Estimates for ideal, clean interfaces

At the estimated r2SCAN+rVV10 level, a tetragonal CuInSe₂(101)/trigonal SrMg₂As₂(101̄1) stack shows an interface separation energy of 0.65 J m⁻².